Estimates, from a fitted model

Columns: ML-estimated cell parameter a [ångströms]; ML-estimated Debye temperature θ_D [kelvins]
Sc0.72Nb0.28Fe2 (space group P63/mmc) | 5.059 430
ScC4ClO10 (space group P6222) | 9.60 330
MgPbCu (space group F-43m) | 6.54 250
YZnGa (space group P-62m) | 5.765 380
Rb₂NiCl₄ (space group P4/mmm) | 5.692 180
ZnTiH24Ag6B6F6 (space group P6322) | 7.91 240
Ce0.6La0.4 (space group Fm-3m) | 6.42 130
LaHS₂ (space group R-3m) | 6.166 250
Ni₆Te₃Cl₂O₁₂ (space group P4₂/mbc) | 6.57 350
NiAsZn2 (space group Fm-3m) | 5.818 260
Cd41Rh8 (space group R-3) | 10.15 210
TiEu (space group P6₃/mmc) | 3.818 180
SmZnSbS (space group P4/nmm) | 4.252 240
RbPrTe₂ (space group R-3m) | 4.624 170
Li₀.₆₃Ag₀.₃₇InSe₂ (space group I-42d) | 6.076 200
FeH2 (space group Fm-3m) | 3.674 650
Ga₂Rh (space group P4/mmm) | 4.877 350
Bi2Te1.2S1.8 (space group R-3m) | 4.150 180
Sn₀.₉Nb₀.₁S (space group P6₃/mmc) | 6.99 220
Hf₂PC (space group P6₃/mmc) | 3.387 440
La₃CO (space group Pm-3m) | 4.798 270
Sr2.94Ba0.06MnPrO6.76 (space group I4/mmm) | 5.295 430
Cd₀.₆₈Ag₀.₃₂ (space group Fm-3m) | 7.23 190
Ti₂Au (space group I4/mcm) | 3.176 310
CrTlF₆ (space group R-3) | 5.571 220
Na₅CoWO₂ (space group P4/mmm) | 5.228 270
CHfNb (space group P3m1) | 3.166 330
Y₄Ge₆Ni₇ (space group Im-3m) | 6.75 380
Na₂ZrH₆ (space group P-31m) | 6.45 480
Cs₅TlO₄ (space group P4₂/nmc) | 7.42 140
MnAl₄NiPd₂ (space group R-3m) | 4.146 380
La₂.₈₈Nd₀.₁₂Si₆N₁₁ (space group P4bm) | 9.13 620